Estimated by a model fitted to DFT

With estimated r²SCAN+rVV10, we obtain for Mo$_{3}$Si(100) (Pm$\bar{3}$n) on CoSi(100) (P2$_{1}$3) a separation work of 3.75 J/m^2.
With estimated r²SCAN+rVV10, we obtain for IrGe(001) (Pnma) on Fe$_{3}$Al(100) (Fm$\bar{3}$m) a separation work of 3.74 J/m^2.
With estimated r²SCAN+rVV10, we obtain for Pa-3 MgSe2(110) on Fm-3m CdF2(110) a separation work of 1.32 J/m^2.
Calculations on IrO$_{2}$(101) (P4$_{2}$/mnm) on CaCrO$_{4}$(110) (I4$_{1}$/amd) with estimated r²SCAN+rVV10 (remark: this method failed a lab check: work of separation) yield a separation work of 1.54 J/m^2.
With estimated r²SCAN+rVV10, we obtain for Ta$_{2}$Ni(110) (I4/mcm) on CuS(0001) (P6$_{3}$/mmc) a separation work of 4.4 J/m^2.
With estimated r²SCAN+rVV10, we obtain for Im-3m V(110) on P-3m1 La2O2S(01-11) (remark: this method failed a lab check: work of separation) a separation work of 1.86 J/m^2.
With estimated r²SCAN+rVV10, we obtain for PaN(100) (Fm$\bar{3}$m) on TiC(100) (Fm$\bar{3}$m) a separation work of 2.54 J/m^2.
With estimated r²SCAN+rVV10, we obtain for P-6m2 TaN(11-20) on Pm-3m YZn(110) a separation work of 4.05 J/m^2.
With estimated r²SCAN+rVV10, we obtain for P42/n Nb3Si(110) on P63/mmc Ru(0001) a separation work of 5.52 J/m^2.
Calculations on Ti(0001) bonded to Si$_{3}$N$_{4}$(0001) (β-silicon nitride structure) with estimated r²SCAN+rVV10 (remark: this method failed its lab check) yield an ideal work of separation (W$_{sep}$) of 4.47 J/m^2.
Calculations on NiS(11$\bar{2}$0) (R3m) on BiI$_{3}$(01$\bar{1}$2) (R$\bar{3}$) with estimated r²SCAN+rVV10 (remark: this method failed a lab check: work of separation) yield a separation work of 0.42 J/m^2.
Calculations on W(110) (Im$\bar{3}$m) on Mg$_{3}$Sb$_{2}$(10$\bar{1}$1) (P$\bar{3}$m1) with estimated r²SCAN+rVV10 (remark: this method failed a lab check: work of separation) yield a separation work of 2.23 J/m^2.
With estimated r²SCAN+rVV10, we obtain for SnTe(100) (Fm$\bar{3}$m) on Sc$_{2}$Se$_{3}$(001) (Fddd) a separation work of 0.56 J/m^2.
Calculations on TaRu(111) (P4/mmm) on IrO$_{2}$(110) (P4$_{2}$/mnm) with estimated r²SCAN+rVV10 yield a separation work of 4.52 J/m^2.
Calculations on NbSe$_{3}$(001) (P2$_{1}$/m) on BaPd(010) (Cmcm) with estimated r²SCAN+rVV10 yield a separation work of 1.25 J/m^2.
With estimated r²SCAN+rVV10, we obtain for Ni$_{3}$P(110) (I$\bar{4}$) on SrNb$_{4}$O$_{6}$(001) (P4/mmm) a separation work of 1.5 J/m^2.
Calculations on Fd-3m ZnCr2O4(100) on Pnma SrZrO3(010) with estimated r²SCAN+rVV10 yield a separation work of 2.29 J/m^2.
Calculations on Tc(0001) (P6$_{3}$/mmc) on Hf$_{3}$Al$_{3}$C$_{5}$(0001) (P6$_{3}$/mmc) with estimated r²SCAN+rVV10 yield a separation work of 3.69 J/m^2.
With estimated r²SCAN+rVV10, we obtain for R-3m Ca2PI(10-14) on F-43m ScPtSb(110) a separation work of 0.85 J/m^2.
Calculations on Fm-3m HfN(100) on Pm-3m TmIn3(110) with estimated r²SCAN+rVV10 yield a separation work of 1.7 J/m^2.
Calculations on PtCoO$_{2}$(0001) (R$\bar{3}$m) on TlSe(100) (I4/mcm) with estimated r²SCAN+rVV10 (remark: this method failed a lab check: work of separation) yield a separation work of 2.6 J/m^2.
Calculations on Xe(100) (Fm$\bar{3}$m) on SnF$_{3}$(100) (Fm$\bar{3}$m) with estimated r²SCAN+rVV10 yield a separation work of 0.26 J/m^2.
Calculations on P42/nmc ZrO2(100) on Fm-3m BaO(100) with estimated r²SCAN+rVV10 yield a separation work of 1.04 J/m^2.
With estimated r²SCAN+rVV10, we obtain for I4/mmm TiAl3(001) on Pa-3 CuS2(100) a separation work of 3.14 J/m^2.
Calculations on Sr(10$\bar{1}$1) (P6$_{3}$/mmc) on Re(0001) (P6$_{3}$/mmc) with estimated r²SCAN+rVV10 yield a separation work of 2.15 J/m^2.
With estimated r²SCAN+rVV10, we obtain for Sn(100) bonded to Sn-ended Ti$_{2}$SnC(0001) (211 MAX structure) (remark: this method has passed no lab check, and failed one on pairs that react) an ideal work of separation (W$_{sep}$) of 1.42 J/m^2.
Calculations on NiAl(110) bonded to N-ended MoN(11$\bar{2}$0) (δ-MoN structure) with estimated r²SCAN+rVV10 (remark: this method has passed no lab check, and failed one on pairs that react) yield an ideal work of separation (W$_{sep}$) of 1.63 J/m^2.
With estimated r²SCAN+rVV10, we obtain for RbBr(100) (Fm$\bar{3}$m) on FeF$_{2}$(110) (P4$_{2}$/mnm) a separation work of 0.4 J/m^2.
With estimated r²SCAN+rVV10, we obtain for In(101) (I4/mmm) on Zr$_{3}$GeO$_{8}$(101) (I$\bar{4}$2m) (remark: this method failed a lab check: work of separation) a separation work of 1 J/m^2.
Calculations on C2/m Pt3Si(110) on P3121 GaPO4(0001) with estimated r²SCAN+rVV10 (remark: this method failed a lab check: work of separation) yield a separation work of 1.81 J/m^2.
Calculations on Ni$_{3}$Ge(100) (Pm$\bar{3}$m) on Co(0001) (P6$_{3}$/mmc) with estimated r²SCAN+rVV10 yield a separation work of 4.51 J/m^2.
With estimated r²SCAN+rVV10, we obtain for CsPbCl$_{3}$(100) (Pm$\bar{3}$m) on RuS$_{2}$(100) (Pa$\bar{3}$) a separation work of 0.58 J/m^2.